A fitted model's guesses for materials that may not exist:

[ML-r²SCAN+rVV10] AgIn5Se8 (Pmma, orthorhombic): bulk modulus = 53 GPa
[ML-r²SCAN+U] Ba4Sr5Mn8GeO27 (R-3m, rhombohedral): electron effective mass = 5.8 m_e
[ML-r²SCAN] ScBeSi (P6_3/mmc, hexagonal), neutral point defect V(Sc), under scandium-rich conditions: formation energy = 3.62 eV
[ML-r²SCAN+rVV10 with HSE06 band edges] Fd-3m LuRh2(110) on Amm2 BaZrS3(100) (remark: this method failed a lab check): electron barrier = -0.28 eV